Estimates for ideal, clean interfaces

We ran ML-r2SCAN+rVV10 on Fm-3m Au(100) on I4/mmm CsAuCl3(001) (remark: this method failed a lab check: work of separation) and found that its separation work is 0.25 J m-2.
When MnAs (10-10) (P63/mmc) grown on YSi2 (001) (I41/amd) is calculated with ML-r2SCAN+rVV10, the separation work is 1.56 J m-2.